Estimated by a model fitted to DFT

ML-predicted HSE06 predicts that the +2 state of the interstitial Fe atom in silicon has a kinetic barrier to long-range diffusion of 0.84 eV.
estimated HSE06 gives tungsten substituting for zirconium beside substitutional barium on the zirconium sublattice in monoclinic ZrO2 a binding energy (attraction positive) for Ba_Zr(-2) + W_Zr(+2) → Ba_Zr–W_Zr(0) of 1.21 eV.
ML-predicted HSE06 predicts that a single Ge atom replacing C next to a single Co interstitial in cubic diamond (C) has an energy lowering upon pairing, Ge_C(0) + Co_i(+1) → Ge_C–Co_i(+1) of -0.19 eV.
estimated HSE06 gives Zn on O's site next to a vacancy of O in wurtzite ZnO (P63mc) (remark: shallow levels aren't counted) a transition level above valence band (+6/+4) of 0.15 eV.
ML-estimated HSE06 gives one P atom in place of a host Ga atom immediately neighbouring S on the Sb sublattice in zinc-blende GaSb a binding energy (positive if they attract) (Fermi level at mid-gap) of 0.78 eV.
ML-estimated HSE06 gives the In_Cd-Cr_i pair in zinc-blende CdTe a pair binding energy at total charge +1 of 0.17 eV.
ML-HSE06 predicts that one Fe atom in place of a host In atom paired with the Ni interstitial at nearest-neighbour distance in CuAu-I ordered InGaAs2 (an ordered alloy) has a binding energy (attraction positive) for Fe_In(0) + Ni_i(+1) → Fe_In–Ni_i(+1) of 0.6 eV.
ML-predicted HSE06 predicts that vacancy-mediated Be diffusion in ZnS (F-43m) (zinc-blende, on Zn's site, paired with a vacancy of Zn, charge -2) has a migration barrier of 1.55 eV.
estimated HSE06 predicts that a complex of substitutional In on the Hf sublattice and a missing Hf atom in zircon-type HfSiO4 (remark: shallow levels aren't counted) has a -3/-5 thermodynamic level (from VBM) of 2.53 eV.
surrogate HSE06 gives the Li_Ca-Sb_Ca pair in CaF2 (Fm-3m) a binding energy (attraction positive) for Li_Ca(-1) + Sb_Ca(+1) → Li_Ca–Sb_Ca(0) of 0.59 eV.
ML-estimated HSE06 gives one Ga atom in place of a host Si atom next to substitutional Be on the Si site in zinc-blende SiC (remark: shallow levels aren't counted) a -2/-3 level relative to the VBM of 1.89 eV.
ML-predicted r2SCAN predicts that Ga(Ni) diffusing via V(Ni) in NiSi (Pnma) (orthorhombic) has a kinetic barrier to long-range diffusion of 2.49 eV.